A fitted model's guesses:

At the ML-DFT-r2SCAN level, OsSr2C2 (Pnma) shows a Drude plasma frequency of 1.74 eV.
According to ML-r2SCAN with HSE06 band edges, Co replacing Sc in Sc4BaO7 (Pmn2_1) (remark: further charges may be stable) has an acceptor level (0/−) above Ev of 2.55 eV.
At the ML-RPBE level, a (1 1 0) slab of CoGa7 (Im-3m) shows a carbon adsorption energy calculated with the RPBE functional of 3.47 eV.
According to an ML model of a dielectric-dependent hybrid+SOC, the interface of LaGaO3 with K0.5Na0.5NbO3 on a (001) K0.5Ag0.5Ta0.75Sb0.25O3 substrate (remark: this method failed a lab check) has a barrier height for holes going from LaGaO3 to K0.5Na0.5NbO3 of -0.13 eV.